Machine-learning estimates for materials that may not exist (not first-principles results)

crystal  functional  remark  hole barrier from the first layer into the second [eV]
Si0.6875Ge0.1875Sn0.125/GaAs0.25P0.625Sb0.125, (001) orientation, at the in-plane lattice constant of Si0.5Ge0.5  ML-HSE06 + spin-orbit coupling  this method failed a lab check  0.3